Approximate values from a learned model for possibly hypothetical materials

ML-r2SCAN+rVV10 with HSE06 band edges run on orthorhombic NiGe(001) on orthorhombic Al4CO4(110) (remark: this method failed a lab check) finished: ΦBn = 2.47 eV
ML-r2SCAN with HSE06 band edges run on RhGa/3C-SiC(110) (remark: this method failed a lab check) finished: ΦBn = 0.78 eV
ML-r2SCAN with HSE06 band edges run on Th3CeO8 [Pm-3m], Th antisite on the Ce site (Th_Ce) (remark: further charges may be stable) finished: (+/0) donor level above the valence band = 0.58 eV
ML-HSE06 + SOC run on In0.1875Al0.8125As0.6875P0.3125/In0.5Al0.25Ga0.25As0.25P0.75 on AlAs0.0625P0.9375(001) (remark: this method failed a lab check) finished: hole barrier from the first layer into the second layer = -0.11 eV
ML-r2SCAN run on La3NiRh [C2/m] finished: compression modulus = 41.4 GPa
ML-r2SCAN+U run on Nb2Zr4O13 [Ima2] finished: predicted VBM–CBM gap = 3.15 eV
ML-r2SCAN with HSE06 band edges run on Re2P/ZnO(000-1) (remark: this method failed a lab check) finished: ΦBn = 0.27 eV
ML-r2SCAN+U run on WLuSrCuO6 [I4/mmm] finished: mh* = 2.77 m_e
ML-r2SCAN run on (101) BeLi2GeS4 surface [I-42m] finished: ionization potential (IP) = 5.88 eV
ML-r2SCAN run on NaCaZnAlS4 [Pc] (remark: without LO-TO splitting) finished: highest Γ-point phonon frequency = 451 cm-1
ML-r2SCAN with HSE06 band edges run on Mn5Si3 on Ge(111) (remark: this method failed a lab check) finished: ΦBn = 0.54 eV
ML-HSE06 run on PtMgSr3O6 [R-3c], N replacing O (N_O) (remark: further charges may be stable) finished: acceptor ionization energy (0/-) = 2.06 eV
ML-r2SCAN+rVV10 run on La5SbAs2 [P4_2/mcm] finished: predicted VBM–CBM gap = 0.00 eV
ML-r2SCAN with HSE06 band edges run on GdB2/CdSe(000-1) (remark: this method failed a lab check; 4f levels left out) finished: ΦBn = -0.10 eV
ML-r2SCAN with HSE06 band edges run on Cu2Sb/GaAs(110) (remark: this method failed a lab check) finished: ΦBn = 0.72 eV
ML-RPBE run on (102) BiLaO surface [P4/nmm] finished: adsorption energy of CO calculated with the RPBE functional = -0.27 eV
ML-r2SCAN run on Ga4TlN5 [I-4m2], temperature: 300 finished: r2SCAN-BTE orientationally averaged lattice thermal conductivity at room temperature in the isotopically pure limit = 47 W/(m·K)
ML-HSE06 run on amorphous LaSiTiOxNy (La:Si:Ti = 58:37:5, O:N = 78:22) (remark: a learned potential made the glass) finished: predicted gap with tail states = 4.07 eV
ML-r2SCAN run on SrLaTiTaO4N2 [P1] finished: compression modulus = 175 GPa
ML-r2SCAN run on Pt2Te3/InAs(001) finished: interface energy per unit area = 0.59 J/m²
ML-HSE06 run on Mg2Si2AsP3 [C2], Fe on As's site (remark: further charges may be stable) finished: acceptor ionization energy (0/-) = 1.03 eV
ML-r2SCAN+D4 run on Cs7I8 [C2] (remark: without LO-TO splitting) finished: highest Γ-point phonon frequency = 120 cm-1
ML-r2SCAN run on Ni3Si/AlSb(110) finished: interface energy per unit area = 0.96 J/m²
ML-r2SCAN run on YGe [Pm-3m] finished: predicted VBM–CBM gap = 0.00 eV
ML-HSE06 run on AgCuCdSiS4 [I-4], Bi on Cd's site (remark: further charges may be stable) finished: (+/0) donor level above the valence band = 1.37 eV
ML-r2SCAN run on Sc3NiAl3Sn2 [P-62m] finished: plasma frequency = 3.34 eV
ML-r2SCAN run on amorphous Sn54Zn28Si18 oxide (remark: a learned potential made the glass) finished: εs = 12.4
ML-r2SCAN+rVV10 run on C12H8As4Pd2 [P21/c], (010) surface finished: surface energy = 0.16 J/m²
ML-HSE06 run on potassium phosphide [R-3m] finished: predicted VBM–CBM gap = 0.98 eV
ML-r2SCAN+rVV10 run on amorphous S16Se70Si14 (remark: a learned potential made the glass) finished: Young's modulus of elasticity = 11.1 GPa
ML-r2SCAN run on Mg4Nb2Ni4Ge3Pt2 [C2/c] finished: formation energy = -0.49 eV per atom
ML-r2SCAN with HSE06 band edges run on W2B/GaN(000-1) (remark: this method failed a lab check) finished: ΦBn = 0.41 eV